NiPt2 (space group Cmcm), (110) surface; ML-RPBE; adsorption energy of H by RPBE: -0.3 eV